In place of calculations or measurements, all entries below give a machine-learned model's estimate of what the named method would yield. Some random noise has been added.

Within the surrogate r2SCAN approximation, the segregation energy per atom (most stable interface position minus a position inside the semiconductor) for a single sodium interstitial at the junction of ZrSi2 and Ge(001) (remark: an idealized interface) takes the value -1.27 eV.
For the vanadium interstitial at the interface of Ge(111) with an overlayer of Cr3Ge (remark: an idealized interface), we find the surrogate r2SCAN solute segregation energy (energy with the dopant at its preferred interface site less that with it in the semiconductor) to be -3.3 eV.
The surrogate r2SCAN number for the interfacial segregation energy of the GdSi2/Si(110) heterointerface hosting aluminum on a host lattice site (remark: an idealized interface) is -0.9 eV.
For an extra zirconium atom between lattice sites located at the Si(111)/TiAl (L10) boundary (remark: an idealized interface), the best-site segregation energy (interface minus semiconductor interior) expected from surrogate r2SCAN is -2.96 eV.
The interface segregation energy (referenced to the dopant inside the semiconductor, negative if the best interface site attracts it) obtained with surrogate r2SCAN for selenium on the Si sublattice at the MnSi (FeSi type)/SiGe(001) interface (remark: an idealized interface) is about -2.4 eV.
At the surrogate r2SCAN level, the energy of segregation (dopant at the optimal interface site minus dopant in the semiconductor) for an interface between Ir2Si and Ge(001) containing an extra nickel atom between lattice sites (remark: an idealized interface) is -1.78 eV.
The surrogate r2SCAN functional places the interface segregation energy (referenced to the dopant inside the semiconductor, negative if the best interface site attracts it) for the fluorine interstitial in the interfacial region of a-Mg0.8Al0.2O1.1/Si(001) (remark: an idealized interface; a learned potential made the glass) at -2.3 eV.
The entry for Re on SiGe(110) with antimony occupying one Si site at the interface (remark: an idealized interface) records the surrogate r2SCAN interface segregation energy (lowest-energy interface site minus semiconductor bulk site) as -0.7 eV.
In the case of an interface between Y and SiGe(001) containing vanadium at an interstitial site (remark: an idealized interface), the solute segregation energy (energy with the dopant at its preferred interface site less that with it in the semiconductor) from surrogate r2SCAN is about -2.2 eV.
Next is the fluorine interstitial at the junction of YGa and Si(111) (remark: an idealized interface), where surrogate r2SCAN puts the segregation energy per dopant atom at -4.2 eV.
Note on the Mn_i defect at the Ge(001) face beneath a layer of Rh (fcc) (remark: an idealized interface): solute segregation energy (energy with the dopant at its preferred interface site less that with it in the semiconductor) with surrogate r2SCAN is -3.1 eV.
For nitrogen on a host lattice site at the buried interface of Ti-covered Ge(001) (remark: an idealized interface), the best-site segregation energy (interface minus semiconductor interior) expected from surrogate r2SCAN is -4.6 eV.
What does surrogate r2SCAN give for the dopant segregation energy (positive if the dopant prefers the semiconductor interior to every interface site) of a single silver interstitial at the buried interface of MoSi2-covered Ge(110) (remark: an idealized interface)? -1.9 eV.
Surrogate r2SCAN puts the segregation energy (negative when the best interface site is more stable than a site inside the semiconductor) for substitutional selenium at the Si(001) face beneath a layer of GdSi2 (remark: an idealized interface) at -2.8 eV.
